{"formula": "KNbO₃–AgNbO₃ heterointerface, strained to NdScO₃ (001)", "xc": "an ML model of a dielectric-dependent hybrid + SOC", "remark": "this method failed a lab check", "valence band offset (KNbO₃ relative to AgNbO₃) [eV]": -0.61}
{"formula": "orthorhombic WNiRh₂", "sg": "Pmmn", "xc": "ML-r2SCAN meta-GGA", "formation energy from the elements [eV/atom]": -0.20}